Surrogate-model predictions

When the Ti2Se(100) (Pnnm)/V3Ge(110) (Pm-3n) interface is calculated with ML-estimated r²SCAN+rVV10, the ideal work of separation (W_sep) is 4.1 J/m^2.

When the Cu2CdSnTe4(001) (I-42m)/MgSe2(110) (Pa-3) interface is calculated with ML-estimated r²SCAN+rVV10, the ideal work of separation (W_sep) is 0.5 J/m^2.

When Fm-3m CaF2(110) on Fddd Sc2Se3(001) is calculated with ML-estimated r²SCAN+rVV10, the ideal work of separation (W_sep) is 0.8 J/m^2.

We ran ML-estimated r²SCAN+rVV10 on Fm-3m Rh(100) on Pnma LaRhO3(110) (remark: this method failed a lab check: work of separation) and found that its ideal work of separation (W_sep) is 2.4 J/m^2.

We ran ML-estimated r²SCAN+rVV10 on the Ni(100) (Fm-3m)/Pt2Ge(10-10) (P-62m) interface and found that its ideal work of separation (W_sep) is 4.2 J/m^2.

We ran ML-estimated r²SCAN+rVV10 on the Rb2PtC2(10-10) (P-3m1)/MgIn2S4(100) (Fd-3m) interface and found that its ideal work of separation (W_sep) is 0.5 J/m^2.

We ran ML-estimated r²SCAN+rVV10 on the Os(0001)/Ta-terminated CuAl2-structured Ta2B(001) interface (remark: this method has passed no lab check, and failed one on pairs that react) and found that its separation work is 6 J/m^2.

When the Cu3Al(100) (Pmmn)/Cr(110) (Im-3m) interface is calculated with ML-estimated r²SCAN+rVV10, the ideal work of separation (W_sep) is 3.6 J/m^2.

When the MoN(10-10) (P6_3mc)/CaAg(001) (Cmcm) interface is calculated with ML-estimated r²SCAN+rVV10, the ideal work of separation (W_sep) is 2.3 J/m^2.

When the Cs2Se3(010) (Cmc2_1)/ZnAl2O4(100) (Fd-3m) interface is calculated with ML-estimated r²SCAN+rVV10, the ideal work of separation (W_sep) is 0.9 J/m^2.

We ran ML-estimated r²SCAN+rVV10 on P63/mmc WB2(0001) on P4/mbm Ta3B2(111) and found that its ideal work of separation (W_sep) is 5.7 J/m^2.

When P-6m2 MoC(10-10) on Pm-3m SrTl(110) is calculated with ML-estimated r²SCAN+rVV10, the ideal work of separation (W_sep) is 2.5 J/m^2.